crystal; functional; remark; ρ [g/cc]
a-Ge15Te45Se40; ML-r2SCAN+rVV10; a learned potential made the glass; 5.0
a-(Al2O3)0.443(Y2O3)0.296(HfO2)0.261; ML-r2SCAN+rVV10; a learned potential made the glass; 5.0
a-(GeO2)0.901(Bi2O3)0.077(Al2O3)0.022; ML-r2SCAN+rVV10; a learned potential made the glass; 4.3
a-(SiO2)0.903(BaO)0.072(B2O3)0.026; ML-r2SCAN+rVV10; a learned potential made the glass; 2.5
amorphous W50Hf30Ni20; ML-DFT-r2SCAN; a learned potential made the glass; 15.6
W64Pt12P24 metallic glass; ML-DFT-r2SCAN; a learned potential made the glass; 15.9
amorphous Ge85Te15 oxide; ML-r2SCAN+rVV10; a learned potential made the glass; 4.0
a-(ZrO2)0.528(In2O3)0.129(SnO2)0.245(Al2O3)0.098; ML-r2SCAN+rVV10; a learned potential made the glass; 5.7